To the reader: each result here is what a machine-learned model estimates the named functional would give, not a calculation or measurement. Some random noise has been added.

[ML-predicted r2SCAN] The work of separation for the Ag(001)/wurtzite-type ZnO(10-10) boundary decorated with 4.0e14 atoms/cm² of H (remark: not checked against measurements) is about 0.8 J/m².
Our ML-predicted r2SCAN+rVV10 estimate of the relaxed work of separation for Cr(110) in contact with Si3N4(10-10) (β-silicon nitride structure) across an interface containing 13.6 Zr atoms per square nanometre (remark: this method failed its lab check) is 3.17 J/m².
Our ML-predicted r2SCAN estimate of the relaxed separation energy per unit area for RuAl(110) on ζ-Fe2N-type Mo2C(111) with F at 0.62 monolayer coverage between them (remark: not checked against measurements) is about 1.1 J/m².
What does ML-predicted r2SCAN+rVV10 give for the impurity-modified work of separation of La-ended X1 oxyorthosilicate-type La2SiO5(010) coated with TiN(001), with Cl at a dose of 1.1e15 cm^-2 at the boundary (remark: this method failed a lab check: a work of adhesion's change between two substrates)? 1.21 J/m2.
The short answer is that the ML-predicted r2SCAN+rVV10 relaxed separation work for Nb2O5(111) (B-type pentoxide structure) coated with Sn(100), with a sheet density of 7.9e14 Mg atoms per cm² at the boundary (remark: this method failed a lab check: a work of adhesion's change between two substrates) is about 1.82 J/m².
We consider the Al(111)/V-ended VB2(0001) (aluminium diboride structure) junction incorporating 9.7 atoms of N per square nanometre (remark: this method has passed no lab check, and failed one on pairs that react), for which the ML-predicted r2SCAN+rVV10 separation energy per unit area (after relaxation, impurity kept on the side that minimizes the energy) is about 2.99 J/m2.
Modelling a film of CuZn(110) on rock salt-type TaN(001) with 1.2e15 Al atoms per square centimetre at the interface (remark: not checked against measurements) with ML-predicted r2SCAN, one finds that the separation energy per unit area (after relaxation, impurity kept on the side that minimizes the energy) is 1.6 J/m2.
